However they are worded, all statements below give machine-learned estimates of the named method's results, not calculations or measurements. Some random noise has been added.

Entry for a vacancy of C next to interstitial Hf in 4H-SiC (P63mc): ML-predicted HSE complex binding energy (neutral pair from neutral constituents, positive if bound) = 4.1 eV.
The entry for Sn (100)/Ta-terminated Ta<sub>2</sub>N (0001) (ε-Fe2N structure) with H impurities at 8.3e14 cm⁻² between film and substrate (remark: this method has passed no lab check, and failed one on pairs that react) records the ML-predicted r2SCAN+rVV10 work of adhesion (energy per area to part the interface into relaxed surfaces, leaving the impurity where the energy is lower) as 2.1 J m⁻².
[ML-predicted HSE] The E_bind (isolated defects minus complex) for neutral pair from neutral constituents for the (W_{Si}–Wᵢ) defect complex in zincblende SiGe (F4̄3m, ordered alloy structure) is 2.18 eV.
The table lists the ML-predicted r²SCAN minimum segregation energy (interface minus semiconductor interior, at the most favourable site) for Ga at a site normally held by Si at the plane of contact between ZrSi and Si (110) (remark: an idealized interface) as -0.8 eV.
